ML-DFT (r2SCAN) gives Nb15CrC16 in Im-3m an interband imaginary permittivity ε″ at 1.25 eV of 22.3.
ML-DFT (r2SCAN) predicts that VCo₁₂Ge₃ in P4/mmm has an interband imaginary permittivity ε″ at 1.25 eV of 43.7.
ML-DFT (r2SCAN) predicts that CeP₂Al₂ in I4/mmm has an interband imaginary permittivity ε″ at 1.25 eV of 17.3.
ML-DFT (r2SCAN) gives AuFe12 in I4/mmm an interband imaginary permittivity ε″ at 1.25 eV of 25.9.
ML-DFT (r2SCAN) gives Al₃Mn₂Rh in P4/mmm an interband imaginary permittivity ε″ at 1.25 eV of 29.4.
ML-DFT (r2SCAN) gives CaRh₅P₃ in P2₁/m an interband imaginary permittivity ε″ at 1.25 eV of 28.6.
ML-DFT (r2SCAN) gives Sr2SnSc3 in Imm2 an interband imaginary permittivity ε″ at 1.25 eV of 20.8.
ML-DFT (r2SCAN) gives TiV₂Ni₄Al₂Si₂ in Immm an interband imaginary permittivity ε″ at 1.25 eV of 33.6.
ML-DFT (r2SCAN) predicts that Mg8Sb in I4/mmm has an interband imaginary permittivity ε″ at 1.25 eV of 43.7.
ML-DFT (r2SCAN) predicts that GaC in Pnma has an interband imaginary permittivity ε″ at 1.25 eV of 4.01.
ML-DFT (r2SCAN) gives ordered TiIn₀.₅Ga₁.₅ in Imm2 an interband imaginary permittivity ε″ at 1.25 eV of 29.8.
ML-DFT (r2SCAN) predicts that Ca3PtIn3Sn2 in P-62m has an interband imaginary permittivity ε″ at 1.25 eV of 31.6.